amorphous Ge₂₅Te₄₆S₂₉ by ML-r²SCAN+rVV10 (remark: a learned potential made the glass) -> formation energy -0.07 eV/atom
amorphous 78.6Al₂O₃·21.4TeO₂ by ML-r²SCAN+rVV10 (remark: a learned potential made the glass) -> formation energy -2.93 eV/atom